Values estimated by a neural network for possibly hypothetical materials (not first-principles results)

With ML-r²SCAN and r²SCAN+rVV10, we obtain for Ga3Cu3Te4Se2 (space group P1) a static dielectric constant of 12.8.

Calculations on a-SiO2/a-HfO2 (oxide layer: 75% La + 25% Te) with ML-DFT (r2SCAN) (remark: a learned potential made the glass; this method failed a lab check; the HfO2 is largely crystalline) yield a threshold voltage shift of -0.617 V.

Calculations on a tetragonal Ga2AsP(100) [zincblende (110)]/ScAs(110) (F-43m) junction, lattice match 2 with ML-r²SCAN+rVV10 (remark: this method failed a lab check) yield a work of separation of 1.20 J m⁻².

With ML-hybrid DFT (HSE06), we obtain for the (11-1) surface of MgBAsO5 (space group P21/c) (from the bulk band edges) an ionization potential of 9.10 eV.